melt-quenched amorphous Ta–Ge (38 at.% Ta and 62 at.% Ge, density 2.208 g/cm³)
functional: ML-r²SCAN+rVV10
remark: a learned potential made the glass
Young's modulus: 117 GPa

tetragonal AlGa₉Sc₂ in #123
functional: ML-DFT (r2SCAN)
shear modulus: 22 GPa

cubic BiNiSr₂ in #225, (111) facet
functional: ML-DFT (r2SCAN)
ionization potential: 2.7 eV

triclinic C₇H₈N₂O₄ in #2, (001) facet, from the bulk band edges
functional: ML-hybrid DFT (HSE06)
ionization potential: 6.5 eV